According to ML-HSE06 + spin-orbit coupling, the In₀.₈₇₅Ga₀.₁₂₅As/GaAs₀.₈₇₅Sb₀.₁₂₅ heterojunction on GaAs(001) (remark: this method failed a lab check) has an electron barrier from the first layer into the second of 0.54 eV.
At the ML-HSE06 + spin-orbit coupling level, the AlSb/In₀.₄₃₇₅Al₀.₅Ga₀.₀₆₂₅As₀.₂₅Sb₀.₇₅ heterojunction on AlSb(110) (remark: this method failed a lab check) shows an electron barrier from the first layer into the second of -0.45 eV.
At the ML-HSE06 + spin-orbit coupling level, the Zn₀.₄₃₇₅Cd₀.₅₆₂₅Se/GaAs₀.₁₈₇₅P₀.₈₁₂₅ heterojunction on In₀.₂₅Ga₀.₇₅As(001) (remark: this method failed a lab check) shows an electron barrier from the first layer into the second of 0.37 eV.
At the ML-HSE06 + spin-orbit coupling level, the Al₀.₃₁₂₅Ga₀.₆₈₇₅As/In₀.₂₅Al₀.₅₆₂₅Ga₀.₁₈₇₅P heterojunction on GaAs(001) (remark: this method failed a lab check) shows an electron barrier from the first layer into the second of -0.25 eV.
According to ML-HSE06 + spin-orbit coupling, the Hg₀.₅Mg₀.₅S/Zn₀.₈₁₂₅Cd₀.₁₈₇₅S₀.₀₆₂₅Se₀.₉₃₇₅ heterojunction on GaAs(001) (remark: this method failed a lab check) has an electron barrier from the first layer into the second of 0.70 eV.
According to ML-HSE06 + spin-orbit coupling, Al0.25Ga0.75P/GaAs0.25P0.75 on GaAs(001) (remark: this method failed a lab check) has an electron barrier from the first layer into the second of 0.16 eV.
According to ML-HSE06 + spin-orbit coupling, the GaP/Al₀.₁₂₅Ga₀.₈₇₅As₀.₉₃₇₅Sb₀.₀₆₂₅ heterojunction on GaAs(001) (remark: this method failed a lab check) has an electron barrier from the first layer into the second of 0.04 eV.
At the ML-HSE06 + spin-orbit coupling level, the InN/In₀.₈₁₂₅Al₀.₁₈₇₅P heterojunction on InP(110) (remark: this method failed a lab check) shows an electron barrier from the first layer into the second of 0.72 eV.
At the ML-HSE06 + spin-orbit coupling level, the Hg₀.₁₈₇₅Zn₀.₈₁₂₅Se/In₀.₃₁₂₅Al₀.₆₈₇₅As₀.₆₂₅P₀.₃₇₅ heterojunction on GaAs(001) (remark: this method failed a lab check) shows an electron barrier from the first layer into the second of 0.53 eV.
At the ML-HSE06 + spin-orbit coupling level, the In₀.₅₆₂₅Ga₀.₄₃₇₅Sb/In₀.₆₈₇₅Al₀.₃₁₂₅Sb heterojunction on GaSb(001) (remark: this method failed a lab check) shows an electron barrier from the first layer into the second of 0.34 eV.
At the ML-HSE06 + spin-orbit coupling level, In0.3125Al0.6875P/GaAs on AlAs(110) (remark: this method failed a lab check) shows an electron barrier from the first layer into the second of -0.09 eV.
At the ML-HSE06 + spin-orbit coupling level, GaAs0.6875P0.3125/In0.3125Al0.6875As on In0.25Ga0.75As(001) (remark: this method failed a lab check) shows an electron barrier from the first layer into the second of 0.31 eV.
According to ML-HSE06 + spin-orbit coupling, the In₀.₅Ga₀.₅Sb/In₀.₅₆₂₅Al₀.₄₃₇₅P heterojunction on GaAs(001) (remark: this method failed a lab check) has an electron barrier from the first layer into the second of 0.35 eV.
At the ML-HSE06 + spin-orbit coupling level, CdS0.1875Se0.8125/MgSe0.8125Te0.1875 on ZnTe(110) (remark: this method failed a lab check) shows an electron barrier from the first layer into the second of 1.20 eV.
At the ML-HSE06 + spin-orbit coupling level, the In₀.₄₃₇₅Al₀.₅₆₂₅As/Zn₀.₃₇₅Mg₀.₆₂₅S₀.₅₆₂₅Te₀.₄₃₇₅ heterojunction on In₀.₃₇₅Ga₀.₆₂₅As(110) (remark: this method failed a lab check) shows an electron barrier from the first layer into the second of 0.30 eV.
At the ML-HSE06 + spin-orbit coupling level, the AlAs₀.₂₅P₀.₇₅/In₀.₂₅Al₀.₇₅As₀.₁₈₇₅P₀.₈₁₂₅ heterojunction on Ge(110) (remark: this method failed a lab check) shows an electron barrier from the first layer into the second of 0.15 eV.